Q: What does ML-r²SCAN give for Ba<sub>2</sub>LaAl<sub>6</sub>SnPt<sub>5</sub> (No. 8)?
A: The estimated E<sub>g</sub> is 0.00 eV.

Q: What does ML-r²SCAN give for the erbium cobalt germanide Er<sub>2</sub>Co<sub>3</sub>Ge<sub>9</sub> (No. 63) (remark: 4f levels left out)?
A: The estimated E<sub>g</sub> is 0.00 eV.